Estimates, from a fitted model

# ML-estimated shear wave velocity [km/s]; ML-estimated hardness [gigapascals]
Sn0.01Pb0.99 = 0.90, 0.22
Si0.8Sn0.2 = 3.81, 7.3
Tb6Mg2Ge4TeC = 2.80, 4.9
Tm0.95Sc0.05 = 1.80, 0.61
ErMo6O8 (R-3) = 3.02, 11
CeBiPd2Pb = 1.55, 2.6
HfMg2 = 2.60, 2.8
TmFe0.6Co0.4O3 = 3.28, 11
CrGeBi3 = 1.31, 1.6
LiBAs2H2O6 = 2.46, 3.2
Tm4MgFe = 1.87, 2.5
Pd3Cu2Se2 = 1.77, 2.1
HoMoMn = 2.25, 4.7
Ge0.01Sn0.99 = 1.73, 0.9
Ho0.1Dy0.9 = 1.73, 0.55
LuCu0.9Co0.1Sb = 2.35, 4.5
MgSc2O4 = 4.69, 10
KCsCdSe2 = 1.54, 0.8
SrSe2O5 = 2.00, 2.4
CdSiSb2 (I-42d) = 2.14, 4.1
Cs3KSr3Br10 = 1.48, 0.31
Rb3SbF6 = 1.49, 1.1
Zr4C (R-3m) = 3.06, 4.8
Ni4Sb6.3Sn5.7 = 2.42, 4.4